Approximate values: calculated results with some random noise added.

Approximate hybrid DFT (HSE06) predicts the E_seg (from bulk Ge) for the Ge/Si(111) heterojunction with O incorporated interstitially at the interface (sheet concentration of 1.95×10¹⁴ atoms/cm²) to be about -1.4 eV.
Approximate DFT (r2SCAN) predicts the segregation energy from bulk In₀.₅Ga₀.₅P for Cu as an interstitial at the interface of In0.5Ga0.5P on GaAs(001) (0.78×10¹⁴ per cm²) to be 0.0 eV.
We consider the In₀.₅Al₀.₅As/InP(001) heterojunction with an interfacial F interstitial (sheet concentration of 1.43×10¹⁴ atoms/cm²), for which the approximate DFT (r2SCAN) segregation energy from bulk In₀.₅Al₀.₅As is 0.00 eV.
The table lists the approximate hybrid DFT (HSE06) E_seg (from bulk Si) for Pb replacing Ge or Si at the interface between Ge and the Si(001) substrate (sheet concentration of 1.69×10¹⁴ atoms/cm²) as about -0.03 eV.
The short answer is that the approximate DFT (r2SCAN) E_seg (from bulk Si) for sulfur occupying germanium or silicon sites at the interface of silicon grown on (001)-oriented Si₀.₇₅Ge₀.₂₅ (sheet concentration of 0.83×10¹⁴ atoms/cm²) (remark: the alloy is an ordered stand-in) is about 0.02 eV.
We consider N_Ge or N_Si at the Si₀.₇₅Ge₀.₂₅/Si(001) interface (sheet concentration of 1.69×10¹⁴ atoms/cm²) (remark: another sort of site lies lower; the alloy is an ordered stand-in; a nearly equal site gives another shift), for which the approximate DFT (r2SCAN) segregation energy from bulk Si₀.₇₅Ge₀.₂₅ is 0.0 eV.
In the approximate DFT (r2SCAN) description of the Na interstitial at the interface between Si₀.₅Ge₀.₅ and the Ge(001) substrate (sheet concentration of 0.78×10¹⁴ atoms/cm²) (remark: the alloy is an ordered stand-in), the segregation energy from bulk Si₀.₅Ge₀.₅ is -0.01 eV.
At the approximate DFT (r2SCAN) level, the E_seg (from bulk Si) for the Na interstitial at the interface between Si₀.₅Ge₀.₅ and the Si(110) substrate (sheet concentration of 0.6×10¹⁴ atoms/cm²) (remark: the alloy is an ordered stand-in) is about -0.4 eV.
The approximate hybrid DFT (HSE06) result for the segregation energy from bulk In₀.₅Al₀.₅P of Bi in place of P at the interface of In0.5Al0.5P on In0.5Ga0.5P(001) (1.55×10¹⁴ per cm²) is about -0.24 eV.
Question: For Te in place of Ge or Si at the interface of Si0.5Ge0.5 on Ge(001) (0.78×10¹⁴ per cm²) (remark: the alloy is an ordered stand-in), what is the segregation energy from bulk Si₀.₅Ge₀.₅ in approximate DFT (r2SCAN)? Answer: about 0.13 eV.
If approximate DFT (r2SCAN) is used for H as an interstitial at the interface of Al0.5Ga0.5As on GaAs(001) (1.56×10¹⁴ per cm²), the resulting segregation energy from bulk Al₀.₅Ga₀.₅As is 0.05 eV.
When Be_Ge or Be_Si at the Si₀.₇₅Ge₀.₂₅/Si(110) interface (sheet concentration of 0.6×10¹⁴ atoms/cm²) (remark: the alloy is an ordered stand-in) is treated with approximate DFT (r2SCAN), the E_seg (from bulk Si) is about -0.27 eV.
For reference, the approximate DFT (r2SCAN) segregation energy from bulk GaAs for the H interstitial at the interface between GaAs and the Ge(001) substrate (sheet concentration of 1.55×10¹⁴ atoms/cm²) (remark: another sort of site lies lower) is -0.4 eV.
What does approximate hybrid DFT (HSE06) give for the segregation energy from bulk GaAs of Mg incorporated on Al or Ga sites at the AlAs/GaAs(001) heterojunction interface (sheet concentration of 1.56×10¹⁴ atoms/cm²)? 0.12 eV.
